# Properties predicted by machine learning for possibly hypothetical materials

We ran ML-DFT-r2SCAN on Cd in W at 700 K and found that its Gibbs free energy of grain boundary segregation is -1.44 eV.
When bromine in iridium at 700 K is calculated with ML-DFT-r2SCAN, the Gibbs free energy of grain boundary segregation is -1.77 eV.
When Na in Ag at 600 K is calculated with ML-DFT-r2SCAN, the Gibbs free energy of grain boundary segregation is -0.25 eV.
We ran ML-DFT-r2SCAN on Ba in Ag at 700 K and found that its Gibbs free energy of grain boundary segregation is -1.33 eV.
When P in Pd at 600 K is calculated with ML-DFT-r2SCAN, the Gibbs free energy of grain boundary segregation is -1.29 eV.
When sulfur in ruthenium at 750 K is calculated with ML-DFT-r2SCAN, the Gibbs free energy of grain boundary segregation is -1.64 eV.
When technetium in platinum at 600 K is calculated with ML-DFT-r2SCAN, the Gibbs free energy of grain boundary segregation is 0.01 eV.
When tin in palladium at 900 K is calculated with ML-DFT-r2SCAN, the Gibbs free energy of grain boundary segregation is -0.22 eV.
We ran ML-DFT-r2SCAN on lithium in platinum at 500 K and found that its Gibbs free energy of grain boundary segregation is 0.00 eV.
When C in Pt at 500 K is calculated with ML-DFT-r2SCAN, the Gibbs free energy of grain boundary segregation is -0.37 eV.
We ran ML-DFT-r2SCAN on Na in Rh at 500 K and found that its Gibbs free energy of grain boundary segregation is -0.77 eV.
We ran ML-DFT-r2SCAN on oxygen in gold at 750 K and found that its Gibbs free energy of grain boundary segregation is -0.35 eV.